formula; space group; theory; shear modulus [GPa]
orthorhombic V5Co4Sb5Ru6O40; Cmmm, orthorhombic; ML-r²SCAN+U; 103
orthorhombic SrCaAl5Zn3; Amm2, orthorhombic; ML-DFT-r2SCAN; 39.5
orthorhombic La4Nd2Se6O21; Aem2, orthorhombic; ML-r²SCAN+rVV10; 38.0
tetragonal CaRu2C2; I4/mmm, tetragonal; ML-DFT-r2SCAN; 65
tetragonal PtAgHg2; I4/mmm, tetragonal; ML-DFT-r2SCAN; 21.6
Sr2Ga3; Immm; ML-DFT-r2SCAN; 28.7
trigonal Ta10Al6N; P-31m, trigonal; ML-DFT-r2SCAN; 114
monoclinic Y2Au3Al2; C2/m, monoclinic; ML-DFT-r2SCAN; 42.6
Cs4Ba8BiN3O20; P1; ML-DFT-r2SCAN; 16.4
Sr2Fe3Sb2Mo2Se8S4; P31c; ML-DFT-r2SCAN; 19.4
hexagonal BeFe; P6_3/mmc, hexagonal; ML-DFT-r2SCAN; 88
orthorhombic NbNiOs; Cmcm, orthorhombic; ML-r²SCAN+rVV10; 104